{"compound": "hexavanadium tridecaoxide", "space_group": "P-1", "method": "ML-HSE06 hybrid DFT", "predicted smallest valence-to-conduction band separation at the same k-point [eV]": 1.48}
{"compound": "Am2Ti2Co5O15", "space_group": "P63/mmc", "method": "ML-r²SCAN+U", "predicted smallest valence-to-conduction band separation at the same k-point [eV]": 0.49}
{"compound": "C8H10Br2NiN6O2", "space_group": "P-1", "method": "ML-r²SCAN+rVV10", "predicted smallest valence-to-conduction band separation at the same k-point [eV]": 2.42}
{"compound": "Sr2OsN4", "space_group": "P21/m", "method": "ML-r2SCAN meta-GGA", "predicted smallest valence-to-conduction band separation at the same k-point [eV]": 2.30}
{"compound": "ZnFe(CO3)2", "space_group": "P-1", "method": "ML-r²SCAN+U", "predicted smallest valence-to-conduction band separation at the same k-point [eV]": 3.29}
{"compound": "TlSr2BO6", "space_group": "I4/m", "method": "ML-HSE06 hybrid DFT", "predicted smallest valence-to-conduction band separation at the same k-point [eV]": 2.91}
{"compound": "BaAgBS3", "space_group": "C2/m", "method": "ML-r²SCAN+rVV10", "predicted smallest valence-to-conduction band separation at the same k-point [eV]": 1.78}
{"compound": "ScZn3O6", "space_group": "P-1", "method": "ML-HSE06 hybrid DFT", "predicted smallest valence-to-conduction band separation at the same k-point [eV]": 1.96}
{"compound": "HfSn3O8", "space_group": "Cmmm", "method": "ML-r2SCAN meta-GGA", "predicted smallest valence-to-conduction band separation at the same k-point [eV]": 2.44}
{"compound": "K2VMnCl6", "space_group": "Fm-3m", "method": "ML-r²SCAN+rVV10", "predicted smallest valence-to-conduction band separation at the same k-point [eV]": 2.21}
{"compound": "CsRbSnS3", "space_group": "C2/m", "method": "ML-HSE06 hybrid DFT", "predicted smallest valence-to-conduction band separation at the same k-point [eV]": 3.43}
{"compound": "lanthanum arsenate", "space_group": "P21", "method": "ML-r2SCAN meta-GGA", "predicted smallest valence-to-conduction band separation at the same k-point [eV]": 4.91}
{"compound": "KCuPuSe3", "space_group": "Cmcm", "method": "ML-r²SCAN+rVV10", "predicted smallest valence-to-conduction band separation at the same k-point [eV]": 0.37}
{"compound": "ScBS3", "space_group": "R-3", "method": "ML-r²SCAN+rVV10", "predicted smallest valence-to-conduction band separation at the same k-point [eV]": 1.90}
{"compound": "Gd2LuAuO6", "space_group": "P-3m1", "method": "ML-r2SCAN meta-GGA", "predicted smallest valence-to-conduction band separation at the same k-point [eV]": 2.00}
{"compound": "Cs6PuGePbS8", "space_group": "P2/m", "method": "ML-r²SCAN+rVV10", "predicted smallest valence-to-conduction band separation at the same k-point [eV]": 0.58}
{"compound": "Zn4SiN4", "space_group": "P21/m", "method": "ML-HSE06 hybrid DFT", "predicted smallest valence-to-conduction band separation at the same k-point [eV]": 1.92}
{"compound": "C4H8N2O", "space_group": "F-43m", "method": "ML-r²SCAN+rVV10", "predicted smallest valence-to-conduction band separation at the same k-point [eV]": 5.30}
{"compound": "magnesium diphosphate", "space_group": "P-1", "method": "ML-HSE06 hybrid DFT", "predicted smallest valence-to-conduction band separation at the same k-point [eV]": 7.37}
{"compound": "Pb2Ga2O5", "space_group": "Pbam", "method": "ML-r²SCAN+U", "predicted smallest valence-to-conduction band separation at the same k-point [eV]": 2.53}
{"compound": "Sr3YFeN4", "space_group": "P-62c", "method": "ML-r2SCAN meta-GGA", "predicted smallest valence-to-conduction band separation at the same k-point [eV]": 0.47}
{"compound": "Ba2CuH4Cl", "space_group": "Ama2", "method": "ML-r²SCANh", "predicted smallest valence-to-conduction band separation at the same k-point [eV]": 3.08}
{"compound": "AgCuCdGeSe4", "space_group": "I-4", "method": "ML-HSE06+D3", "predicted smallest valence-to-conduction band separation at the same k-point [eV]": 0.89}
{"compound": "Cs4AuSnBi4", "space_group": "Pnma", "method": "ML-r2SCAN meta-GGA", "predicted smallest valence-to-conduction band separation at the same k-point [eV]": 0.82}